Estimates, from a fitted model

Columns: ML-estimated bulk modulus [gigapascals]; ML-estimated formation enthalpy [eV atom⁻¹]; ML-estimated thermal conductivity [W/m·K]; ML-estimated Debye temperature [K]; ML-estimated atomic volume [Å³]
CoCd: 102 0.12 24.3 273 16.0
Cs2Sn: 11.4 -0.33 0.51 103 49
NH4Er4O6Br: 88 -2.65 1.71 345 12.0
Li3SbS4: 30.7 -0.99 3.66 292 21
Ru0.0409Fe0.9821Sb: 94 -0.08 3.66 316 17.6
Gd0.05Sc0.95B2: 191 -1.01 58 962 10.3
Ga3Li5: 38.1 -0.27 46.9 386 15.5
FeNiRuMn (space group P63/mmc, #194): 163 -0.07 28.9 404 12.7
Na0.9Tl0.1NiBr3: 19.6 -1.08 0.85 160 26
SnCd2: 45.9 -0.01 37.8 176 26
YbCaSi4N7 (space group P63mc, #186): 182 -1.53 10.2 695 11.2
V6GeC4: 225 -0.56 18.5 661 10.6
In0.01Lu0.99VO4: 146 -3.13 7.4 408 12.8
F: 4.01 -0.22 2.33 157 15.2
CaNb3Si2B2: 165 -0.67 25.8 547 14.9
Cu2Ni3As3HO12: 97 -1.30 2.69 417 11.2
InTeSb2: 35.7 -0.19 1.20 186 31
SnSc2I8: 14.0 -1.12 0.63 125 40
LaCa0.96Sr0.04O3 (space group Pnma, #62): 107 -3.33 2.71 411 15.4
BiSeH (space group P3m1): 28.3 -0.09 1.26 153 21
AlScSe3: 36.2 -1.50 2.32 238 25
Mo3N: 303 -0.23 18.5 417 12.8
AgCoP: 134 -0.24 14.2 317 13.6
Ti2.4H1.6CrC5: 204 -0.39 18.8 824 8.6